formula, space group, functional, vibrational free energy at 600 K [meV per atom]
VW₄S₁₀, R3m, ML-r²SCAN+rVV10, -75
Zr₂Pt₂GaBi, I-42d, ML-r2SCAN, -176
MgTa₂V₂CoF₂₄, P-1, ML-r²SCAN+U+rVV10, -77
BaCa(SiO₃)F₂, P6₃/m, ML-r2SCAN, -63
RbAuCl4, C2/c, ML-r²SCAN+rVV10, -203
Cs₂RbSnSb₂, Cmce, ML-r²SCAN+rVV10, -293
lanthanum lutetium oxide, R-3c, ML-r2SCAN, -101
Sr3O2(SeO4), Cmc21, ML-r2SCAN, -86